Estimates, from a fitted model

# ML-estimated band gap [electron volts]; ML-estimated volume per atom [Å³]; ML-estimated point of fusion [K]
KRhO₂: 1.8, 12.8, 1586
PrTl2As2S7 [P21/c]: 1.9, 26, 877
La₃HoCr₃CdO₁₅: 2.5, 14.1, 1682
SiN₃: 5.4, 11.8, 962
K2VAgTe4 [Fddd]: 0.9, 34, 863
LiN₃O₈: 3.9, 11.5, 395
CsYS2: 3.9, 29, 1880
SmVS₀.₀₄O₃.₉₆: 3.6, 14.0, 2011
K₂Cd(SnS₃)₂: 2.5, 27, 945
InGe₀.₁Sn₀.₉AsSe: 0.63, 27, 950
YBrO: 5.8, 20, 1657
Bi₃Cl₀.₉₂Br₀.₀₈O₄: 2.9, 18.7, 1142
Mg₉As₆ZnSnP₂: 1.4, 22, 1420
K₂TiSi₂.₉₁Ge₀.₀₉O₉ [No. 176]: 4.1, 13.2, 1404
W0.98Fe0.02O3 [P21/c]: 2.6, 13.5, 1473
Cd₃As₁.₉₈Sb₀.₀₂ [No. 142]: 0.19, 25, 1012
Ho0.03Dy0.97V2BiO8 [I41/amd]: 2.7, 14.0, 1642
Sr2BeSeO6: 3.9, 11.1, 1533
TbSc3B4O12: 6.1, 10.7, 1798
ordered CsTe₀.₅S₁.₅: 2.4, 36, 796
ZrS₀.₈₂Se₁.₁₈: 1.4, 24, 1559
DyNbBi₄P₂O₁₅: 3.3, 13.8, 1395
Co3As2O7.95S0.05: 3.4, 12.0, 1446
K₂.₄Na₀.₆Al₂As₃: 1.6, 27, 1179